compound & symmetry & method & maximum effective transverse piezoelectric stress constant of a clamped thin film [C/m2] \\
\hline
Hg4SiTe6 & P2_13, #198 & ML-r²SCAN & 0.261 \\